Machine-learning estimates, not calculations

At the estimated HSE level, C migration by the interstitial mechanism in ZrSiO4 [I41/amd] (zircon-type, charge 0) shows a migration barrier of 1.8 eV. At the surrogate r²SCAN level, interstitial Ru (Ruᵢ) diffusion in GaN (+4 charge state) shows a migration barrier of 2.12 eV. According to surrogate r²SCAN, P migration by the vacancy mechanism in Ga2O3 [C2/m] (β-phase, on O's site, paired with a vacancy of O, charge +1) has a migration barrier of 2.43 eV. At the ML-estimated r²SCAN level, diffusion of the Be_B-V_B complex in BN [F4̄3m] (zinc-blende, -4 charge state) shows a migration barrier of 2.96 eV. At the surrogate r²SCAN level, Cl migration by the vacancy mechanism in CaF2 [Fm-3m] (fluorite-type, on F's site, paired with a vacancy of F, charge +3) shows a migration barrier of 1.81 eV. According to ML-estimated r²SCAN, Fe migration by the interstitial mechanism in C [Fd-3m] (diamond-cubic, charge 0) has a migration barrier of 1.43 eV. According to ML-predicted HSE, interstitial Nb (Nbᵢ) diffusion in SiO₂ [P3₂21] (α-quartz, +2 charge state) has a migration barrier of 0.61 eV. According to ML-r²SCAN, interstitial Zn (Znᵢ) diffusion in AlAs (+2 charge state) has a migration barrier of 0.43 eV. At the surrogate HSE level, interstitial Ti (Tiᵢ) diffusion in BeO [P6₃mc] (wurtzite, +2 charge state) shows a migration barrier of 1.35 eV. At the ML-r²SCAN level, interstitial As (Asᵢ) diffusion in SiC [F4̄3m] (3C, +3 charge state) shows a migration barrier of 3.52 eV. At the estimated HSE level, interstitial Fe (Feᵢ) diffusion in Ge (+3 charge state) shows a migration barrier of 0.69 eV. At the estimated r²SCAN level, Mo migration by the vacancy mechanism in GaSb [F-43m] (zinc-blende, on Ga's site, paired with a vacancy of Ga, charge +1) shows a migration barrier of 1.64 eV.